Estimates, from a fitted model

# ML-estimated lattice parameter a [Å]; ML-estimated compression modulus [GPa]; ML-estimated fusion temperature [K]
tetragonal Rb2(Te3)I (P4/mbm, no. 127), 8.92, 13.0, 780
SeF6 (Im-3m), 6.41, 6.0, 144
rhombohedral CrNO3 (R-3c, no. 167), 5.600, 68, 960
antiperovskite Sr3PbN, 5.188, 45.6, 1488
hexagonal HfSbPd (P-62c, no. 190), 6.88, 128, 1746
hexagonal Zr2SiAs (P63/mmc, no. 194), 3.728, 130, 2243
La3Ni2B2N2.65P0.25 (I4/mmm), 3.785, 132, 1792
cubic Pt2PdSn (Fm-3m, no. 225), 4.392, 206, 1645
hexagonal BaYbSi4N7 (P63mc, no. 186), 6.190, 177, 2436
cubic CdFe2Se4 (Fd-3m, no. 227), 8.87, 47.0, 1108
cubic Bi2Pt3Au2 (I213, no. 199), 8.52, 144, 1079
cubic Ti0.7Hf0.3Al2 (Fd-3m, no. 227), 5.605, 113, 1798
Sc0.95Nb0.05Fe2 (P63/mmc), 5.710, 130, 1572
tetragonal Sm2Mn5Ga9 (I4/mmm, no. 139), 7.35, 89, 1233
hexagonal Sr3NiIr2O9 (P63/mmc, no. 194), 5.099, 151, 1646
cubic TaHfZrMoTiC5 (Fm-3m, no. 225), 4.794, 261, 3050